# Predictions of a model fitted to DFT (not simulated directly)

Fm-3m lanthanum monosulfide (100)/F-43m indium phosphide (111)B interface by ML-r²SCAN+rVV10 (remark: this method failed a lab check) => ideal work of separation (W_sep) 1.58 J/m2
F-43m cadmium selenide (110)/R-3m copper aluminum oxide (01-12) interface by ML-r²SCAN+rVV10 (remark: this method failed a lab check) => ideal work of separation (W_sep) 0.51 J/m2
Pm-3m MgAu (111)/Fm-3m rubidium bromide (100) interface by ML-r²SCAN+rVV10 (remark: this method failed a lab check) => ideal work of separation (W_sep) 0.43 J/m2
Fm-3m Mg2Ge(110) on Fd-3m Ge(100), fit 2 by ML-r²SCAN+rVV10 (remark: this method failed a lab check) => ideal work of separation (W_sep) 1.48 J/m2
R-3m yttrium oxyfluoride (0001)/R-3c ferric oxide (10-11) interface by ML-r²SCAN+rVV10 (remark: this method failed a lab check) => ideal work of separation (W_sep) 0.92 J/m2
P4/nmm neodymium oxybromide (001)/I41/amd calcium chromate (100) interface by ML-r²SCAN+rVV10 (remark: this method failed a lab check) => ideal work of separation (W_sep) 0.39 J/m2
I-42m Cu2HgSiTe4 (001)/Pm-3m barium stannate (100) interface by ML-r²SCAN+rVV10 (remark: this method failed a lab check) => ideal work of separation (W_sep) 0.84 J/m2
Pm-3m TlBr(110) on I4/mcm Hf2Ge(211) by ML-r²SCAN+rVV10 (remark: this method failed a lab check) => ideal work of separation (W_sep) 1.27 J/m2
Pnma NiSi(111) on P-4m2 HgCdTe2(100) [zincblende (110)] by ML-r²SCAN+rVV10 (remark: this method failed a lab check) => ideal work of separation (W_sep) 1.34 J/m2
P63/mmc BaAgP(11-20) on P42/mnm ZnF2(100), fit 2 by ML-r²SCAN+rVV10 (remark: this method failed a lab check) => ideal work of separation (W_sep) 1.02 J/m2
I4/mmm indium (101)/I-42m Cu2ZnSiTe4 (110) interface by ML-r²SCAN+rVV10 (remark: this method failed a lab check) => ideal work of separation (W_sep) 0.72 J/m2
P63/mmc Ru2B3 (10-11)/R-3m strontium cyanamide (01-12) interface by ML-r²SCAN+rVV10 (remark: this method failed a lab check) => ideal work of separation (W_sep) 1.28 J/m2
Cmme Pb2OClF (010)/P-3m1 BaMg2P2 (10-11) interface by ML-r²SCAN+rVV10 (remark: this method failed a lab check) => ideal work of separation (W_sep) 0.37 J/m2
Im-3m K(110) on Imma Zn2SnO4(100) [spinel (110)], fit 2 by ML-r²SCAN+rVV10 (remark: this method failed a lab check) => ideal work of separation (W_sep) 1.54 J/m2
Pm-3m niobium monoxide (100)/P63/mmc boron nitride (0001) interface by ML-r²SCAN+rVV10 (remark: this method failed a lab check) => ideal work of separation (W_sep) 0.92 J/m2
Pm-3m NdHg (110)/Cc copper germanium selenide (010) interface by ML-r²SCAN+rVV10 (remark: this method failed a lab check) => ideal work of separation (W_sep) 2.00 J/m2
P-31m ditantalum nitride (0001)/Pm-3m LaMg (110) interface by ML-r²SCAN+rVV10 (remark: this method failed a lab check) => ideal work of separation (W_sep) 3.08 J/m2
Fdd2 Sr3As4(010) on I-42d CdSnP2(100) by ML-r²SCAN+rVV10 (remark: this method failed a lab check) => ideal work of separation (W_sep) 0.86 J/m2
R-3 calcium stannate (10-14)/Fm-3m calcium fluoride (110) interface by ML-r²SCAN+rVV10 (remark: this method failed a lab check) => ideal work of separation (W_sep) 1.08 J/m2
Pnma tin monosulfide (100)/P-3m1 lanthanum oxide (0001) interface by ML-r²SCAN+rVV10 (remark: this method failed a lab check) => ideal work of separation (W_sep) 0.50 J/m2
P63/mmc tungsten disulfide (0001)/P-31m lithium hexafluorozirconate (10-10) interface by ML-r²SCAN+rVV10 (remark: this method failed a lab check) => ideal work of separation (W_sep) 0.23 J/m2
F-43m gallium phosphide (110)/Pn-3m SiC2N4 (100) interface by ML-r²SCAN+rVV10 (remark: this method failed a lab check) => ideal work of separation (W_sep) 0.89 J/m2
P43212 Y2Ge2O7(100) on P-3m1 La2O3(0001) by ML-r²SCAN+rVV10 (remark: this method failed a lab check) => ideal work of separation (W_sep) 1.41 J/m2
Fm-3m MnS(100) on P3221 SiO2(10-11), fit 2 by ML-r²SCAN+rVV10 (remark: this method failed a lab check) => ideal work of separation (W_sep) 1.58 J/m2
Pnma germanium monosulfide (001)/Fd-3m lanthanum stannate (100) interface by ML-r²SCAN+rVV10 (remark: this method failed a lab check) => ideal work of separation (W_sep) 1.33 J/m2
Fdd2 Y3Ge5 (011)/P63mc aluminum nitride (11-20) interface by ML-r²SCAN+rVV10 (remark: this method failed a lab check) => ideal work of separation (W_sep) 1.46 J/m2
Fm-3m Pt(111) on Amm2 BaTiO3(100) by ML-r²SCAN+rVV10 (remark: this method failed a lab check) => ideal work of separation (W_sep) 1.51 J/m2
Fm-3m tantalum nitride (100)/Cmcm Gd3NbO7 (010) interface by ML-r²SCAN+rVV10 (remark: this method failed a lab check) => ideal work of separation (W_sep) 1.21 J/m2
Pnnm Ti2Se (100)/Fm-3m sodium iodide (100) interface by ML-r²SCAN+rVV10 (remark: this method failed a lab check) => ideal work of separation (W_sep) 0.53 J/m2
Pm-3m TiIr3 (111)/P63/mmc Zr2N2S (0001) interface by ML-r²SCAN+rVV10 (remark: this method failed a lab check) => ideal work of separation (W_sep) 2.64 J/m2
Pm-3m NbIr3(111) on F-43m Li2AgSb(110) by ML-r²SCAN+rVV10 (remark: this method failed a lab check) => ideal work of separation (W_sep) 2.55 J/m2
Pnnm iron diselenide (101)/Pm-3m cesium chloride (100) interface by ML-r²SCAN+rVV10 (remark: this method failed a lab check) => ideal work of separation (W_sep) 0.29 J/m2